Sr2YZr2GaO9 (space group P-6m2)
functional: ML-r2SCAN+U
shear modulus: 72 GPa

TiAl4VCu2Ir8 (space group Cmc21)
functional: ML-r²SCAN
shear modulus: 117 GPa

Zr7TiNi8CAs7 (space group Pm)
functional: ML-r²SCAN
shear modulus: 82 GPa

Ti3HgSe3 (space group P63/m)
functional: ML-r²SCAN
shear modulus: 31.0 GPa

BaAl2Si3S10 (space group P4/mcc)
functional: ML-r2SCAN+rVV10
shear modulus: 13.9 GPa

C4H3BF2LiNO4 (space group Pnma)
functional: ML-r2SCAN+rVV10
shear modulus: 7.8 GPa

Li2CaBr4 (space group I-42d)
functional: ML-r²SCAN
shear modulus: 9.3 GPa

YCo2Ge2 (space group I4/mmm)
functional: ML-r²SCAN
shear modulus: 79 GPa